Surrogate-model predictions

α-gallium nitride, tellurium–bromine defect pair (TeN–BrN) by estimated HSE06 hybrid DFT => binding energy (positive if they attract) (Fermi level at mid-gap) -0.66 eV
CuAu-I ordered In0.5Ga0.5As, tellurium–lanthanum defect pair (TeAs–LaIn), alloy in an ordered configuration by surrogate HSE06 hybrid DFT => binding energy (positive if they attract) (La_In(0) + Te_As(+1) → La_In–Te_As(+1)) 0.03 eV
WS2 [P63/mmc], F migration by the interstitial mechanism, bulk 2H, charge +1 by estimated r2SCAN meta-GGA => migration barrier 1.35 eV
rock-salt magnesium oxide, yttrium–scandium defect pair (YMg–ScMg) by ML-estimated HSE06 hybrid DFT (remark: shallow levels aren't counted) => transition level above valence band (0/-1) 6.43 eV